These calculated values have been blurred a little, so none is exact.

Question: For diffusion of zirconium-site gallium via zirconium vacancies in monoclinic zirconia (q=-5) (remark: The guest and the vacancy have formal charges of one sign, so they may repel, and be kept together only by the definition), what is the top of the highest hop in which the guest moves in approximate r²SCAN? Answer: about 0.98 eV.
Applied to the hydrogen–niobium complex (H_i–Nb_Ti) in tetragonal strontium titanate (remark: sensitive to the host's soft mode; the perfect host can distort, which the reference lacks), approximate HSE gives the binding energy (positive if they attract) (between neutral defects) as -0.19 eV.
Approximate HSE | nitrogen sitting on arsenic or phosphorus sites where the In0.5Ga0.5P layer meets the underlying GaAs(001) (1.56×10¹⁴ per cm²) | segregation energy (from the interior of GaAs) | about -0.19 eV
The value we adopt for the approximate HSE06 + spin-orbit coupling electron barrier from the first layer into the second of Al0.0625Ga0.9375As/AlAs0.9375Sb0.0625 on GaAs(001) is about 0.0 eV.
With exchange and correlation described by approximate HSE, the binding energy (positive if they attract) (between neutral defects) for the sulfur–lithium complex (S_O–Li_Zn) in wurtzite zinc oxide (P63mc) (remark: a level of Li_Zn(0) may be missing; Li_Zn probably holds its hole too weakly here) is about 0.4 eV.
We report the approximate r²SCAN migration barrier (within the (0 0 1) plane) for argon diffusing interstitially in wurtzite zinc oxide (q=0) as 0.22 eV.
With exchange and correlation described by approximate HSE, the transition level above valence band (+1/0) for the magnesium–calcium complex (Mg_Al–Ca_La) in rhombohedral lanthanum aluminate (remark: the host may rearrange around Ca_La–Mg_Al(+1)) is about 0.23 eV.
Approximate r²SCAN puts the top of the highest hop in which the guest moves for N migration by the vacancy mechanism in Ga2O3 (C2/m, β-phase, on O's site, paired with a vacancy of O, charge +1) at 2.66 eV.
The hole barrier that approximate r2SCAN with HSE06 band edges assigns to the ZnO(0001)–Zr2Cu interface (remark: this method failed its lab check) is about 3.22 eV.
With approximate r2SCAN+rVV10 with HSE06 band edges, the valence offset (film less substrate) for InN(0001)A [P63mc] with a CdS(10-10) [P63mc] overlayer is about -0.61 eV.
Based on approximate dielectric-dependent hybrid + spin-orbit coupling, the hole barrier from the first layer into the second for the β-Al0.75In0.25GaO3/β-AlGaO3 heterojunction, strained to β-Ga2O3 (−201) (remark: this method failed a lab check: barrier for holes) is estimated at 0.14 eV.
For the Si0.5Ge0.5/Si(110) heterojunction with Al on an interfacial Ge or Si site (1.19×10¹⁴ per cm²) (remark: the alloy is an ordered stand-in), the segregation energy (from the interior of Si) expected from approximate r²SCAN is about -0.3 eV.
The approximate HSE value of the migration barrier (in all three dimensions) for antimony diffusing interstitially in zinc-blende boron nitride (q=-1) is about 5.80 eV.
Evaluating the segregation energy per defect for a 3-fold supercell of the Σ11(113) copper grain boundary with carbon segregated to interstices 1 and 3 with approximate r²SCAN gives about -0.77 eV.
